Estimated by a model fitted to DFT

Calculations on Pm-3m ZrRh3(100) on Pm-3m ThTe(110) with ML-estimated r2SCAN+rVV10 yield a work of separation of 3.83 J/m².
Calculations on CrO2(100) with a FeCo(110) overlayer with ML-estimated r2SCAN+rVV10 yield a work of separation of 1.9 J/m².